Estimated by a model fitted to DFT

Formula	Theory	Remark	Interface separation energy [J/m²]
cubic barium zirconate (100)/rhombohedral NaRhO2(10-14)	ML-predicted r2SCAN+rVV10	-	2.3
monoclinic molybdenum dioxide (100)/monoclinic ScAl3N4(010) [wurtzite (11-20)]	ML-predicted r2SCAN+rVV10	this method failed a lab check: work of separation	2.9
rhombohedral aluminum fluoride (10-14)/monoclinic indium germanate (010)	ML-predicted r2SCAN+rVV10	-	1.3
L10 NbIr(101)/β-MoTe2(001)	ML-predicted r2SCAN+rVV10	-	1.5
cubic boron nitride (111)A/trigonal Mg4Ta2O9(0001)	ML-predicted r2SCAN+rVV10	-	2.6
Pnma PdSi(101) on Fm-3m LaSe(100)	ML-predicted r2SCAN+rVV10	-	1.8
L12 ScRh3(100)/cubic zinc gallate (100)	ML-predicted r2SCAN+rVV10	this method failed a lab check: work of separation	2.9
I4/mmm Pa(110) on P21/c Pd7Se2(001)	ML-predicted r2SCAN+rVV10	-	4.3
hexagonal titanium monoselenide (10-10)/CsCl-type PrCd(100)	ML-predicted r2SCAN+rVV10	-	1.7
Fm-3m TaN(100) on Cmce KO(110)	ML-predicted r2SCAN+rVV10	this method failed a lab check: work of separation	1.7
P63/mmc Ru(10-11) on P6/mmm HfB2(0001)	ML-predicted r2SCAN+rVV10	-	6
Fm-3m NaCl(100) on R-3m NaN3(01-12)	ML-predicted r2SCAN+rVV10	-	0.2
tetragonal tantalum dioxide (100)/tetragonal zinc cyanamide (110)	ML-predicted r2SCAN+rVV10	this method failed a lab check: work of separation	1
tetragonal bismuth oxybromide (001)/tetragonal copper cadmium tin sulfide (001)	ML-predicted r2SCAN+rVV10	-	0.4
rhombohedral barium hexafluorosilicate (11-20)/layered antiperovskite Na4OI2(001)	ML-predicted r2SCAN+rVV10	-	0.2
trigonal silver subfluoride (01-11)/monoclinic niobium pentoxide (001)	ML-predicted r2SCAN+rVV10	this method failed a lab check: work of separation	1.3
Fm-3m RbF(100) on Cmcm NaAlF4(010)	ML-predicted r2SCAN+rVV10	-	0.4
P63/mmc Pt2B(0001) on Pm-3n Nb3Au(100)	ML-predicted r2SCAN+rVV10	-	4.1
hexagonal BaAg5(10-10)/cubic yttrium phosphide (100)	ML-predicted r2SCAN+rVV10	-	1.1
Pm-3m NdCd(100) on Fm-3m CaO(100)	ML-predicted r2SCAN+rVV10	this method failed a lab check: work of separation	0.9
P4132 Ta3Al2C(110) on Fm-3m Pd(111)	ML-predicted r2SCAN+rVV10	-	5.2
Im-3m Nb(110) on Fm-3m ScS(100)	ML-predicted r2SCAN+rVV10	-	2.2
F-43m BeTe(111)A on P-3m1 La2O3(01-11)	ML-predicted r2SCAN+rVV10	-	1.2
tetragonal yttrium tetraboride (001)/rock-salt cadmium oxide (100)	ML-predicted r2SCAN+rVV10	this method failed a lab check: work of separation	2.4
hcp osmium(0001)/hexagonal niobium disilicide (10-10)	ML-predicted r2SCAN+rVV10	-	4.4
P63/mmc Mg(0001) on Fm-3m Na2S(110)	ML-predicted r2SCAN+rVV10	this method failed a lab check: work of separation	0.5
cubic Co2MnSi(110)/cubic xenon(100)	ML-predicted r2SCAN+rVV10	this method failed a lab check: work of separation	0.3
cubic Cu3Au(110)/orthorhombic rubidium tetrachlorozincate (010)	ML-predicted r2SCAN+rVV10	this method failed a lab check: work of separation	0.4
P4/mmm FePt(100) on Cmm2 V2MoO8(010)	ML-predicted r2SCAN+rVV10	this method failed a lab check: work of separation	2.7
R-3m B13C2(0001) on Pm-3m LaB6(111)	ML-predicted r2SCAN+rVV10	-	3.5
rhombohedral Ti5Al2C3(0001)/cubic Laves phase YPt2(110)	ML-predicted r2SCAN+rVV10	-	4.3
Pm-3m CuAu3(111) on Fddd TiSi2(010)	ML-predicted r2SCAN+rVV10	-	2.8